Approximate values: calculated results with some random noise added.

Applied to the InAlAs (In content 25%)/InGaP (In content 81.25%) heterojunction, (001) orientation, at the in-plane lattice constant of InP, approximate HSE06 + spin-orbit coupling gives the conduction band offset ΔE_c (positive if lower in the first layer) as -0.4 eV.
With exchange and correlation described by approximate HSE06 + spin-orbit coupling, the conduction band offset ΔE_c (positive if lower in the first layer) for In0.625Ga0.375As0.1875P0.8125/In0.875Al0.125As0.0625P0.9375 on InP(001) is 0.02 eV.
In approximate HSE06 + spin-orbit coupling, the conduction band offset ΔE_c (positive if lower in the first layer) associated with the AlSb/InGaAs (In content 87.5%) heterojunction, (001) orientation, at the in-plane lattice constant of InAs is -1.3 eV.
Within approximate HSE06 + spin-orbit coupling, the conduction band offset ΔE_c (positive if lower in the first layer) for the GaAsSb (Sb content 37.5%)/GaAsSb (Sb content 25%) heterojunction, (001) orientation, at the in-plane lattice constant of In0.4375Al0.5625As comes to about -0.17 eV.
Property: conduction band offset ΔE_c (positive if lower in the first layer); system: the MgSSe (Se content 6.25%)/ZnMgS (Zn content 37.5%) heterojunction, (110) orientation, at the in-plane lattice constant of GaAs; approximate HSE06 + spin-orbit coupling value: -0.28 eV.
The approximate HSE06 + spin-orbit coupling prediction for the conduction band offset ΔE_c (positive if lower in the first layer) of In0.25Al0.4375Ga0.3125N/In0.25Ga0.75N on ZnO(0001) is -0.24 eV.
